We used a machine-learned model to estimate what the named method would give for every value below; these are not calculations or measurements. Some random noise has been added.

ML-estimated r2SCAN puts the separation energy per unit area (after relaxation, impurity kept on the side that minimizes the energy) for the Ir(001)/baddeleyite-type ZrO2(-111) junction incorporating 4.5e14 Ti atoms per square centimetre (remark: not checked against measurements) at 1.6 J/m².
If ML-estimated r2SCAN+rVV10 is used for Au(111) on Re-ended ReB2(0001) (rhenium diboride structure) with 0.14 ML of B between them (remark: this method has passed no lab check, and failed one on pairs that react), the resulting relaxed work of adhesion is about 3.3 J/m².
The separation energy per unit area (after relaxation, impurity kept on the side that minimizes the energy) for Ir(111) in contact with ZnTiO3(0001) (ilmenite structure) across an interface containing O at a coverage of 1/2 ML (remark: not checked against measurements), according to ML-estimated r2SCAN, is 0.1 J/m2.
Estimated work of adhesion (energy per area to part the interface into relaxed surfaces, leaving the impurity where the energy is lower) for the Rh(111)/LiF(001) (rock salt structure) boundary decorated with C at 1/4 monolayer coverage (remark: not checked against measurements) (ML-estimated r2SCAN): 0.1 J/m2.
